Provenance: each value below was estimated by a machine-learned model emulating the named method, and none was calculated or measured. Some random noise has been added.

Our ML-estimated HSE06 estimate of the incremental binding energy (separate cluster and interstitial minus the combined complex, all neutral) for interstitial F added to a dopant-vacancy complex of composition Te2V in Ge is 1.61 eV.
Evaluating the capture energy (drop in energy on adding one neutral interstitial to the neutral cluster) for the defect in silicon made by adding an extra Mo atom between lattice sites to the vacancy-dopant cluster C2V with ML-estimated HSE06 gives about 3.6 eV.
In the ML-estimated HSE06 description of the Ag_i defect attached to the vacancy-centred TeV cluster in Ge (remark: all defects neutral), the interstitial trapping energy is 2.9 eV.
If you need the pair binding energy for F substituting for Si next to the Ru interstitial in SiGe (remark: all defects neutral), ML-estimated HSE06 gives 2.1 eV.
What does ML-estimated HSE06 give for the pair dissociation energy (energy needed to split the neutral pair into isolated neutral defects) of the C_i defect next to substitutional vanadium on the Ge site in SiGe (F-43m)? 3.0 eV.
The value we adopt for the ML-estimated HSE06 incremental interstitial binding energy of the complex formed when a single Na interstitial joins a cluster of two B substituted next to a vacancy in Si (Fd-3m) (remark: all defects neutral) is 3.3 eV.
We report the ML-estimated HSE06 binding energy of the added interstitial for the defect in germanium made by adding an extra W atom between lattice sites to a complex of one vacancy and two Se on adjoining lattice sites (remark: all defects neutral) as 2.2 eV.
The value we adopt for the ML-estimated HSE06 binding energy (energy released when two neutral defects form a neutral pair) of substitutional Cu on the Si site adjacent to an extra Pt atom between lattice sites in SiGe, ordered as zinc blende (the real alloy is random) is 1.49 eV.
